Surrogate-model predictions

According to ML-hybrid DFT (HSE06), a molybdenum dopant on an aluminum site paired with a zirconium dopant on an aluminum site (Mo_Al–Zr_Al) in sapphire (Al₂O₃) (remark: shallow levels aren't counted) has a (+4/+3) charge transition level above the VBM of 1.14 eV.
According to ML-estimated hybrid DFT (HSE06), an arsenic dopant on a lanthanum site paired with a zirconium dopant on a lanthanum site (As_La–Zr_La) in hexagonal La₂O₃ (remark: shallow levels aren't counted) has a (+1/−1) charge transition level above the VBM of 3.69 eV.
At the estimated hybrid DFT (HSE06) level, a lithium dopant on a hafnium site paired with a manganese dopant on a hafnium site (Li_Hf–Mn_Hf) in monoclinic HfO₂ shows an E_bind (EF at the CBM, energy released on pairing) of -1.73 eV.
At the estimated hybrid DFT (HSE06) level, an iron dopant on a gallium site paired with a tellurium dopant on an oxygen site (Fe_Ga–Te_O) in monoclinic Ga₂O₃ shows an E_bind ((Fe_Ga–Te_O)⁺⁵ from Fe_Ga⁺¹ + Te_O⁺⁴, energy released on pairing) of 0.32 eV.
At the surrogate hybrid DFT (HSE06) level, a hafnium dopant on a zirconium site paired with a selenium dopant on an oxygen site (Hf_Zr–Se_O) in monoclinic ZrO₂ [#14] (remark: shallow levels aren't counted) shows a (+2/0) charge transition level above the VBM of 1.7 eV.
At the surrogate hybrid DFT (HSE06) level, an arsenic dopant on a silicon site paired with lithium in an interstitial position (As_Si–Liᵢ) in zinc-blende Si₀.₅Ge₀.₅ (ordered alloy phase) shows an E_bind ((As_Si–Liᵢ)⁺² from As_Si⁺¹ + Liᵢ⁺¹, energy released on pairing) of -0.35 eV.
According to ML-predicted hybrid DFT (HSE06), a carbon dopant on a boron site paired with sodium in an interstitial position (C_B–Naᵢ) in cubic BN (remark: shallow levels aren't counted) has a (+2/0) charge transition level above the VBM of 3.71 eV.
According to ML-predicted hybrid DFT (HSE06), carbon in an interstitial position paired with cobalt in an interstitial position (Cᵢ–Coᵢ) in bixbyite Sc₂O₃ (remark: shallow levels aren't counted) has a (+6/+5) charge transition level above the VBM of 1.82 eV.